ML estimates for possibly hypothetical materials (not calculations).

Within ML-r2SCAN meta-GGA, K4RbLaMgCl3F7 [Immm] is found to have a me* of 1.02 m0. Within ML-r2SCAN meta-GGA, In3ReB3OsRu [Pmn21] is found to have a modulus of rigidity of 92 GPa. Within ML-HSE06+SOC, an AlAs/MgSTe (18.75% Te) heterostructure on a (001) AlAs substrate (remark: this method failed a lab check) is found to have an electron barrier from the first layer into the second layer of 0.16 eV. the Pd impurity in Co at T = 750 K was studied in ML-r2SCAN meta-GGA, where its free energy of grain boundary segregation equals -0.31 eV. Within ML-r2SCAN meta-GGA, Lu2Zr2Si3GeO13 [No. 2] (at 300 K) is found to have an isotopically pure κph of 2.70 W/m-K. Within ML-r2SCAN meta-GGA, Ba2Ag4Ga3Si [No. 115] is found to have a modulus of rigidity of 18.5 GPa. Within ML-r²SCAN on a learned potential's paths, interstitial Os (Os_{i}) diffusion in FeOs [No. 221] (path: the easiest) is found to have an activation energy for migration of 0.69 eV. Within ML-r²SCAN+U, the point defect V_{O}^0 in ScSbO4 [No. 62] (O-rich) is found to have a formation energy of 2.93 eV.